These calculated values have been blurred a little, so none is exact

monoclinic HfO2 (space group P21/c), nearest-neighbour pair of substitutional Ba on the Hf site and the Li interstitial
functional: approximate HSE06
remark: the host may rearrange around Ba_Hf–Li_i(+1)
ε(+1/-1) − E_V: 1.96 eV

α-quartz SiO2, Ga on Si's site next to interstitial Li
functional: approximate HSE06
remark: Ga_Si–Li_i can rearrange into a lower defect
+1/0 ionization level above the VBM: 0.28 eV